Surrogate-model predictions for known or invented materials:

amorphous silicon calcium oxynitride (Si0.92Ca0.08O0.787N0.756) by ML-r²SCAN with HSE06's shift (remark: a learned potential made the glass; this method failed a lab check) → estimated Tauc gap 5.12 eV